Estimates, from a fitted model

Columns: ML-estimated dielectric constant; ML-estimated bulk modulus [GPa]; ML-estimated band gap E_g [electron volts]
Ag$_{2}$Co(WO$_{4}$)$_{2}$ 14.7 90 2.60
La$_{2}$Ti$_{2}$GeO$_{9}$ 31.8 140 3.57
Li2Mo2O7 9.3 40 3.54
Ba$_{4}$Ca$_{3}$Al$_{4}$Si$_{6}$O$_{25}$ 10.3 110 6.97
RbLi3I4 8.5 15 5.65
LaBiS$_{3}$ 44.6 60 0.97
Mg$_{2}$As$_{1.16}$P$_{0.84}$O$_{7}$ 8.0 110 6.26
HfW$_{3}$S$_{6}$O$_{29}$ 10.1 26 3.90